compound	space group	system	method	remark	result
(1 1 2)-oriented MnFeIn2O6 surface	Ibca	from the bulk band edges	ML-DFT-HSE06	-	ionization energy 6.8 eV
Bi(0001)/spinel-type ZnAl2O4(001)	-	-	ML-r2SCAN+rVV10 with HSE06 band edges	-	Schottky barrier Φ_n 2.7 eV
amorphous SiO2/HfO2 with a mixed-oxide dipole layer (75% Ag, 25% Yb)	-	-	ML-DFT-r2SCAN	a learned potential made the glass; this method failed a lab check; the HfO2 is largely crystalline	ΔV_th -0.87 V
C23H14O	P-1	-	ML-r2SCAN+rVV10	-	predicted energy band gap 2.0 eV